ML estimates for known or invented materials (not first-principles results).

ML-r2SCAN with HSE06's shift gives amorphous Al15.4Si9.7Hf7.5Zr3.2O64.1 (remark: a learned potential made the glass; this method failed a lab check) a predicted Tauc gap of 5.77 eV. ML-r²SCAN predicts that SrMg5S6 (C2/m) has a mean electron effective mass of 0.46 electron masses. ML-r²SCAN gives monoclinic CsNa3LiMg2Lu9O18 (C2/c, #15) a bulk modulus of 90 GPa. ML-RPBE gives the rhombohedral W2Co2Al(01-15) surface (R-3m, #166) an adsorption energy of HCOO by RPBE of -1.85 eV. ML-r2SCAN with hybrid band edges predicts that amorphous Al0.7Si0.3O0.37N0.86 on 4H-SiC (remark: a learned potential made the glass; this method failed a lab check) has an electron barrier of 0.84 eV. ML-PBEsol gives the orthorhombic scandium monosulfide(101) surface (Pmmn, #59) a work function of 3.26 eV. ML-r²SCAN gives orthorhombic TmIn2Ga2 (Immm, #71) (remark: 4f levels left out) a predicted band gap of 0.00 eV. ML-r²SCAN gives monoclinic CaAu3Sn2 (C2/m, #12) a predicted band gap of 0.00 eV.